At the ML-HSEsol level, CuBe4Te5 (space group I-4) shows an estimated E_gap of 0.00 eV.

According to ML-DFT-HSE06, MgMnBr₄ (space group P2/m, monoclinic) has an estimated E_gap of 4.59 eV.

At the ML-DFT-HSE06 level, K₂Sb₂Te₃ (space group R3̄m, rhombohedral) shows an estimated E_gap of 0.45 eV.

According to ML-DFT-HSE06, BaTiSi2O7 (space group P4/mbm) has an estimated E_gap of 5.29 eV.

At the ML-DFT-HSE06 level, Cs2Cu2SnS4 (space group Fddd) shows an estimated E_gap of 2.49 eV.

According to ML-DFT-HSE06, AcCuSe2 (space group P21/c) has an estimated E_gap of 1.86 eV.

According to ML-DFT-HSE06, C₈H₅CuN₂O₂ (space group P2₁/c, monoclinic) has an estimated E_gap of 1.85 eV.

According to ML-DD-r²SCANH with spin-orbit coupling, GaTiVO₆ (space group P2₁2₁2, orthorhombic) has an estimated E_gap of 3.50 eV.